CaLaRh2Al in Cm; ML-DFT-r2SCAN; average linear thermal expansivity at T = 300 K 11.3 ppm/°C
HgCdTeSe in I212121; ML-r2SCAN+rVV10, quasi-harmonic to first order; mean linear thermal expansion coefficient at 300 K from r2SCAN 3.8 ppm/°C
Pt2La2O7 in Fd-3m; ML-r2SCAN, quasi-harmonic to first order; mean linear thermal expansion coefficient at 300 K from r2SCAN 6.7 ppm/°C
behierite (tantalum borate); ML-r2SCAN, quasi-harmonic to first order; mean linear thermal expansion coefficient at 300 K from r2SCAN 2.9 ppm/°C
SrGa2SeS3 in Fddd; ML-r2SCAN+rVV10; average linear thermal expansivity at T = 300 K 11.8 ppm/°C
Y7HfW4C16 in I4/mmm; ML-r2SCAN, quasi-harmonic to first order; mean linear thermal expansion coefficient at 300 K from r2SCAN 6.1 ppm/°C
ordered Al0.4In0.6Sb in P213; ML-r2SCAN, quasi-harmonic to first order; mean linear thermal expansion coefficient at 300 K from r2SCAN 5.9 ppm/°C
La2Hf2ZrTiN3 in R3m; ML-r2SCAN, quasi-harmonic to first order; mean linear thermal expansion coefficient at 300 K from r2SCAN 6.6 ppm/°C
Li3Cu2Mg4 in P-3m1; ML-r2SCAN, quasi-harmonic to first order; mean linear thermal expansion coefficient at 300 K from r2SCAN 25.2 ppm/°C
Zr8GeN7 in Fm-3m; ML-DFT-r2SCAN; average linear thermal expansivity at T = 300 K 7.7 ppm/°C
BRh3 in Pm-3m; ML-DFT-r2SCAN; average linear thermal expansivity at T = 300 K 9.1 ppm/°C
LiUW3N8 in P21/c; ML-DFT-r2SCAN; average linear thermal expansivity at T = 300 K 5.0 ppm/°C
HfZr2Mn3C6 in P1; ML-r2SCAN, quasi-harmonic to first order; mean linear thermal expansion coefficient at 300 K from r2SCAN 6.6 ppm/°C
ordered CoGe0.75Si0.25 in Pm; ML-DFT-r2SCAN; average linear thermal expansivity at T = 300 K 10.5 ppm/°C
LaCoNiAs2 in P4/nmm; ML-r2SCAN, quasi-harmonic to first order; mean linear thermal expansion coefficient at 300 K from r2SCAN 13.2 ppm/°C
Pu3Al6CoSi2Mo3 in P-4m2; ML-r2SCAN, quasi-harmonic to first order; mean linear thermal expansion coefficient at 300 K from r2SCAN 9.3 ppm/°C